compound & space group & theory & remark & highest optical phonon frequency at Γ [cm⁻¹] \\
\hline
GaFe2Sn2Pd & Pbam & ML-r2SCAN meta-GGA & without LO-TO splitting & 262 \\